Q: What does ML-r²SCAN+rVV10 give for ZrO(NO₃)₂ (zirconyl nitrate) (Pnma)?
A: The elastic shear modulus is 14.3 GPa.